crystal & space group & method & C$_{12}$ [GPa] \\
\hline
LaMgAgAs2 & P3m1 & ML-r2SCAN and PBEsol+U & 44 \\
SrAs3 & C2/m & ML-r2SCAN+rVV10 & 31 \\
MgNi$_3$B$_2$ & No. 181 & ML-DFT (r2SCAN) & 143 \\
Ba₃SmGe₄Pb₄ & Imma & ML-DFT (r2SCAN) & 28 \\
Ba$_2$PtPdAs$_4$ & No. 38 & ML-r2SCAN+rVV10 & 53 \\
KLi$_3$S$_2$ & No. 12 & ML-DFT (r2SCAN) & 19 \\
BaSc$_2$P$_2$S$_9$ & No. 148 & ML-DFT (r2SCAN) & 23 \\
Mo3Nb3Ga2 & R32 & ML-DFT (r2SCAN) & 146 \\
C$_{14}$H$_{26}$N$_4$O$_8$S & No. 1 & ML-r2SCAN+rVV10 & 12 \\
ureyite (NaCrSi$_2$O$_6$) & - & ML-r2SCAN+U & 82 \\
Ba$_3$CaPd & No. 31 & ML-r2SCAN+rVV10 & 7 \\
Cr$_2$SbO$_6$ & No. 136 & ML-r2SCAN+U & 200 \\
Lu$_2$O$_2$Se & No. 139 & ML-DFT (r2SCAN) & 72 \\
La$_2$PdRuSb$_4$ & No. 148 & ML-r2SCAN+rVV10 & 63 \\
Ru$_2$NGe & No. 123 & ML-DFT (r2SCAN) & 170 \\
LaGe & No. 63 & ML-DFT (r2SCAN) & 38 \\
LaSc$_7$Zn$_5$Ga$_3$Ir & No. 123 & ML-DFT (r2SCAN) & 51 \\
Cr$_2$Fe$_3$Pd$_9$Rh$_6$ & No. 63 & ML-DFT (r2SCAN) & 159 \\
TlInSe & No. 5 & ML-r2SCAN+rVV10 & 18 \\
Ca$_4$FePAt$_7$ & No. 2 & ML-r2SCAN+rVV10 & 16 \\
K$_2$Ag$_2$ThTe$_4$ & No. 12 & ML-r2SCAN+rVV10 & 16 \\
TbIrSb$_2$ & No. 71 & ML-DFT (r2SCAN) & 63 \\
BaPtSe & No. 198 & ML-r2SCAN+rVV10 & 59 \\
Cr$_2$TiSe$_6$ & No. 69 & ML-r2SCAN+rVV10 & 25 \\